Please note that all values here are machine-learned estimates of the indicated method's results, not actual calculations or measurements. Some random noise has been added.

Our surrogate HSE estimate of the E_b for neutral pair from neutral constituents (energy cost of separating the pair) for an As–N defect pair (As_{O}–N_{O}) in zircon-type ZrSiO4 is 0.51 eV.
Question: For a defect pair of Co at an interstitial site and Mn at an interstitial site in cubic yttrium sesquioxide (Ia-3), what is the binding energy Eb (positive = bound) for neutral defects in surrogate HSE? Answer: 1.09 eV.
According to surrogate HSE, the binding energy (positive if they attract) (between neutral defects) for a complex of a palladium-for-silicon substitution and interstitial silver in zircon-type ZrSiO₄ equals about 5.9 eV.
The entry for Bi on F's site next to Zr on Ca's site in CaF2 (Fm-3m) records the surrogate HSE complex binding energy (neutral defects, energy released on pairing) as 3.4 eV.
Property: binding energy Eb for neutral defects (isolated defects minus complex); system: O-site Cl complexed with Ge-site Mn in rutile germanium dioxide; surrogate HSE value: 3.9 eV.
The table lists the surrogate HSE association energy (energy released on pairing, with all species neutral) for the V_Mo defect and a single sulfur adatom on neighbouring sites in ML MoS2 as 2.5 eV.
What does surrogate HSE give for the binding energy of the complex for neutral pair from neutral constituents (energy cost of separating the pair) of Bi on N's site next to Ga on Si's site in beta-Si3N4 (P63/m)? 2.1 eV.
The value we adopt for the surrogate HSE binding energy E_b for neutral defects (energy cost of separating the pair) of a complex of a Ni interstitial defect and a Ti interstitial defect in cubic BAs (F-43m) is 0.9 eV.
Checked the surrogate HSE association energy (neutral pair from neutral constituents, positive = bound) for the vacancy-Ni pair (V<sub>Ce</sub>–Ni<sub>i</sub>) in ceria (CeO<sub>2</sub>) and got 5.09 eV.
Checked the surrogate HSE binding energy (positive if they attract) (between neutral defects) for nitrogen substituting for oxygen next to phosphorus substituting for oxygen (NO–PO) in wurtzite ZnO and got about 0.43 eV.
The surrogate HSE number for the binding energy (positive if they attract) (between neutral defects) of Mn_Ti–Zn_i in rutile (TiO2) is 2.84 eV.
